Machine-learning estimates, not calculations

Fd-3m YIr2(110) on Pm-3m LaCd(100) / ML-predicted r2SCAN+rVV10 / work of separation: 3.8 J/m²
R-3m RbLuO2(10-14) on Fm-3m GeTe(111) / ML-predicted r2SCAN+rVV10 / work of separation: 0.8 J/m²
P-6m2 NbN(10-10) on I-42d CdSnAs2(110) / ML-predicted r2SCAN+rVV10 (remark: this method failed a lab check: work of separation) / work of separation: 0.7 J/m²
Mo$_3$Ge(100) with a NdSb(100) overlayer / ML-predicted r2SCAN+rVV10 / work of separation: 2.1 J/m²
Cmcm CaAg(001) on Pmn21 AgCu2PS4(010) / ML-predicted r2SCAN+rVV10 (remark: this method failed a lab check: work of separation) / work of separation: 1.4 J/m²
TbZn(110) with a Lu(10$\bar{1}$1) overlayer / ML-predicted r2SCAN+rVV10 / work of separation: 2.4 J/m²
Ga$_2$O$_3$(010) (β-gallia structure) covered by Pt(001) / ML-predicted r2SCAN+rVV10 (remark: this method failed a lab check: a work of adhesion's change between two substrates) / work of separation: 2 J/m²
InGaP$_2$(001) [zincblende (100)] with a Ru(0001) overlayer / ML-predicted r2SCAN+rVV10 (remark: this method failed a lab check: work of separation) / work of separation: 3 J/m²
tetragonal GeO$_2$(110) with a NaO(10$\bar{1}$0) overlayer / ML-predicted r2SCAN+rVV10 / work of separation: 2 J/m²
SrF$_2$(111) with a Ta(110) overlayer / ML-predicted r2SCAN+rVV10 (remark: this method failed a lab check: work of separation) / work of separation: 0.7 J/m²
Ge$_2$Sb$_2$Te$_5$(0001) with a CaAg(001) overlayer / ML-predicted r2SCAN+rVV10 (remark: this method failed a lab check: work of separation) / work of separation: 1.4 J/m²
I4/mcm CuAl2(101) on Pnma Co2Si(001) / ML-predicted r2SCAN+rVV10 / work of separation: 3.8 J/m²
Tc(10$\bar{1}$0) with a Ta$_2$B(101) overlayer / ML-predicted r2SCAN+rVV10 / work of separation: 5.1 J/m²
Cs$_2$PtC$_2$(11$\bar{2}$0) with a Ru$_5$Si$_3$(010) overlayer / ML-predicted r2SCAN+rVV10 (remark: this method failed a lab check: work of separation) / work of separation: 1.1 J/m²
Pm-3m TiRe(111) on P-3m1 CaMg2As2(0001) / ML-predicted r2SCAN+rVV10 (remark: this method failed a lab check: work of separation) / work of separation: 3 J/m²
cubic C(100) with a B(10$\bar{1}$1) overlayer / ML-predicted r2SCAN+rVV10 / work of separation: 6.4 J/m²
MgGeO$_3$(110) with a hexagonal NbN(10$\bar{1}$2) overlayer / ML-predicted r2SCAN+rVV10 (remark: this method failed a lab check: work of separation) / work of separation: 2.1 J/m²
Fddd RuAl2(111) on R-3m BaGeF6(01-12) / ML-predicted r2SCAN+rVV10 / work of separation: 0.8 J/m²
Cu$_3$Sn(001) with a Li(100) overlayer / ML-predicted r2SCAN+rVV10 / work of separation: 1.8 J/m²
SrCN$_2$(01$\bar{1}$2) with a LiZn(100) overlayer / ML-predicted r2SCAN+rVV10 (remark: this method failed a lab check: work of separation) / work of separation: 0.6 J/m²
ScSi(010) with a Co$_2$Si(101) overlayer / ML-predicted r2SCAN+rVV10 / work of separation: 3.4 J/m²
TaIr$_3$(110) with a HfRu(110) overlayer / ML-predicted r2SCAN+rVV10 / work of separation: 5.2 J/m²
Pm-3m PrCd(100) on F-43m CuI(100) / ML-predicted r2SCAN+rVV10 (remark: this method failed a lab check: work of separation) / work of separation: 1.9 J/m²
Fd-3m ScNi2(100) on Fm-3m Yb(111) / ML-predicted r2SCAN+rVV10 / work of separation: 2.7 J/m²